orthorhombic CoWO3(BO3) [Pmn21]
functional: ML-r2SCAN+U and HSE06
frequency of the highest polar LO mode: 1441 cm^-1

K2AgNbS4 [Fddd]
functional: ML-r2SCAN and r2SCAN+rVV10
frequency of the highest polar LO mode: 450 cm^-1

rhombohedral scandium chloride (ScCl3) [R-3]
functional: ML-r2SCAN+rVV10 and r2SCAN
frequency of the highest polar LO mode: 385 cm^-1

monoclinic LiCd(SO4)2 [C2/m]
functional: ML-PBEsol+U
frequency of the highest polar LO mode: 1257 cm^-1

orthorhombic rubidium cadmium iodide (RbCdI3) [P21212]
functional: ML-r2SCAN and r2SCAN+rVV10
frequency of the highest polar LO mode: 162 cm^-1

orthorhombic bismuth sulfide (BiS2) [Cmc21]
functional: ML-r2SCAN+rVV10 and r2SCAN
frequency of the highest polar LO mode: 415 cm^-1

monoclinic yttrium scandium aluminum oxide (Y2ScAlO6) [C2]
functional: ML-DFT (r2SCAN)
frequency of the highest polar LO mode: 736 cm^-1

ZrGe2Bi6O15 [Cmc21]
functional: ML-DFT (r2SCAN)
frequency of the highest polar LO mode: 835 cm^-1